Values estimated by a neural network for real and hypothetical materials (not first-principles results).

Calculations on CsRbSn<sub>2</sub>P<sub>2</sub> (space group P3m1, #156) with ML-DFT (r2SCAN) yield a rigidity modulus of 19.2 GPa.

With ML-DFT (r2SCAN), we obtain for TiPd<sub>4</sub>Al (space group C2/m, #12) a rigidity modulus of 46.4 GPa.

With ML-DFT (r2SCAN), we obtain for SrCaMoTe4 (space group Cmme) a rigidity modulus of 13.5 GPa.

With ML-r2SCAN+rVV10, we obtain for HfO(WO<sub>3</sub>) (space group Pnma, #62) a rigidity modulus of 118 GPa.

Calculations on Pr<sub>2</sub>MnTiO<sub>6</sub> (space group Amm2, #38) with ML-r2SCAN+U yield a rigidity modulus of 65 GPa.

Calculations on La2Rh3ZnGa4 (space group P-4) with ML-DFT (r2SCAN) yield a rigidity modulus of 18.8 GPa.

Calculations on GdCu<sub>18</sub>In<sub>9</sub>Ga<sub>8</sub>O<sub>36</sub> (space group P3m1, #156) with ML-DFT (r2SCAN) yield a rigidity modulus of 42.2 GPa.

Calculations on BaCeCuS4 (space group Cm) with ML-DFT (r2SCAN) yield a rigidity modulus of 24.0 GPa.

Calculations on Zr<sub>12</sub>Al<sub>8</sub>N<sub>3</sub> (space group R32, #155) with ML-DFT (r2SCAN) yield a rigidity modulus of 79 GPa.

With ML-hybrid DFT (HSE06), we obtain for Cs<sub>2</sub>PTe<sub>3</sub> (space group P2<sub>1</sub>/c, #14) a rigidity modulus of 4.66 GPa.

Calculations on Cr<sub>2</sub>RhPt<sub>9</sub> (space group P4/mmm, #123) with ML-DFT (r2SCAN) yield a rigidity modulus of 93 GPa.

With ML-DFT (r2SCAN), we obtain for La<sub>5</sub>O<sub>2</sub>NS<sub>4</sub> (space group C2/m, #12) a rigidity modulus of 38.6 GPa.